Properties predicted by machine learning for materials that may not exist.

We ran ML-DFT-r2SCAN on a neutral vacant Ga site in intermetallic Co$_5$GaAl$_2$Zn$_2$ (P4/mbm) (Ga-rich) and found that its formation energy is 2.36 eV.
We ran ML-r2SCAN+rVV10 on a neutral vacant Se site in ordered W$_{0.75}$Mo$_{0.25}$Te$_{1.5}$Se$_{0.5}$ (P-6m2) (Se-rich) and found that its formation energy is 3.51 eV.
We ran ML-DFT-r2SCAN on a neutral vacant Ag site in intermetallic Sc$_3$Ag$_2$Zn$_9$ (Immm) (Ag-rich) and found that its formation energy is 1.06 eV.
We ran ML-DFT-r2SCAN on a neutral vacant O site in Li$_4$AgP$_8$PbO$_{24}$ (P-1) (O-rich) and found that its formation energy is 1.76 eV.
We ran ML-DFT-r2SCAN on a neutral vacant Zr site in ordered SrHf$_{0.75}$Zr$_{0.25}$O$_3$ (P-1) (Zr-rich) and found that its formation energy is 16.49 eV.
We ran ML-DFT-r2SCAN on a neutral vacant Se site in yttrium rubidium selenide (Y$_5$RbSe$_4$) (I4/m) (Se-rich) and found that its formation energy is 4.46 eV.
When a neutral vacant Zr site in intermetallic ZrAg$_2$ (I4/mmm) (Zr-rich) is calculated with ML-DFT-r2SCAN, the formation energy is 1.80 eV.
We ran ML-r2SCAN+U on a neutral vacant Pb site in lead selenide (PbSe$_2$) (P2$_1$/c) (Pb-rich) and found that its formation energy is 1.77 eV.
When a neutral vacant O site in tungsten molybdenum oxide (WMo$_2$O$_6$) (P2$_1$/c) (O-rich) is calculated with ML-DFT-r2SCAN, the formation energy is 5.24 eV.
We ran ML-DFT-r2SCAN on a neutral vacant S site in strontium nickel titanium sulfide (SrNiTiS$_3$) (P2$_1$/m) (S-rich) and found that its formation energy is 3.32 eV.
We ran ML-DFT-r2SCAN on a neutral N vacancy in CaWN3 (C2/m) (N-rich) and found that its formation energy is 0.44 eV.
We ran ML-DFT-r2SCAN on a neutral vacant C site in Al$_5$C$_3$N (P6$_3$/mmc) (C-rich) and found that its formation energy is 3.26 eV.
We ran ML-DFT-r2SCAN on a neutral Ga vacancy in Y2Cu4AuGa3 (P-4m2) (Ga-rich) and found that its formation energy is 1.66 eV.
When a neutral vacant Se site in HoAsSe (Pnma) (Se-rich) is calculated with ML-DFT-r2SCAN, the formation energy is 3.57 eV.
We ran ML-DFT-r2SCAN on a neutral Ba vacancy in Ba2Pt3Ge (Pmc21) (Ba-rich) and found that its formation energy is 2.80 eV.
We ran ML-r2SCAN+rVV10 on a neutral vacant S site in Pb$_2$GeS$_4$ (P2$_1$/m) (S-rich) and found that its formation energy is 1.35 eV.
When a neutral vacant Al site in ordered Ga$_{0.875}$Al$_{0.125}$P (F-43m) (Al-rich) is calculated with ML-r2SCAN+rVV10, the formation energy is 5.33 eV.
We ran ML-DFT-r2SCAN on a neutral vacant Hf site in Hf$_7$TiCr$_7$CoP$_8$ (Pnma) (Hf-rich) and found that its formation energy is 2.79 eV.
When a neutral vacant C site in iron zirconium carbide (FeZr$_6$C$_4$) (Cmcm) (C-rich) is calculated with ML-DFT-r2SCAN, the formation energy is 2.02 eV.
When a neutral vacant O site in Sr$_2$BiSbO$_6$ (R-3) (O-rich) is calculated with ML-DFT-r2SCAN, the formation energy is 3.80 eV.
When a neutral vacant Ga site in intermetallic YZnGa (P6$_3$/mmc) (Ga-rich) is calculated with ML-DFT-r2SCAN, the formation energy is 2.50 eV.
When a neutral Se vacancy in Al2GeSe (I-42d) (Se-rich) is calculated with ML-DFT-r2SCAN, the formation energy is 4.24 eV.
When a neutral vacant N site in lutetium zinc yttrium nitride (LuZnY$_2$N$_2$) (P6$_3$/mmc) (N-rich) is calculated with ML-DFT-r2SCAN, the formation energy is 4.54 eV.
When a neutral vacant C site in uranium tin molybdenum carbide (USnMo$_2$C$_4$) (R3m) (C-rich) is calculated with ML-DFT-r2SCAN, the formation energy is 0.21 eV.
When a neutral vacant O site in niobium oxide (Nb$_{15}$O$_{37}$) (Fmmm) (O-rich) is calculated with ML-DFT-r2SCAN, the formation energy is 4.55 eV.
We ran ML-DFT-r2SCAN on a neutral vacant Ba site in barium lutetium palladium oxide (BaLu$_2$PdO$_5$) (P4/mbm) (Ba-rich) and found that its formation energy is 7.56 eV.
We ran ML-r2SCAN+rVV10 on a neutral vacant Te site in Sn$_3$AsTe$_2$ (Immm) (Te-rich) and found that its formation energy is 1.45 eV.
We ran ML-DFT-r2SCAN on a neutral vacant Sr site in strontium silicide (Sr$_{14}$Si$_{19}$) (R-3c) (Sr-rich) and found that its formation energy is 2.09 eV.
We ran ML-DFT-r2SCAN on a neutral Zn vacancy in HfZn2Al3 (Cmmm) (Zn-rich) and found that its formation energy is 0.89 eV.
When a neutral vacant N site in Mg$_3$BeAl$_2$C$_2$N$_2$ (P3m1) (N-rich) is calculated with ML-DFT-r2SCAN, the formation energy is 4.66 eV.
When a neutral vacancy on the tantalum sublattice in CuTa4B (P4/mcc) (Ta-rich) is calculated with ML-DFT-r2SCAN, the formation energy is 3.76 eV.
We ran ML-DFT-r2SCAN on a neutral Se vacancy in Pu5SiSe4 (I4/m) (Se-rich) and found that its formation energy is 4.58 eV.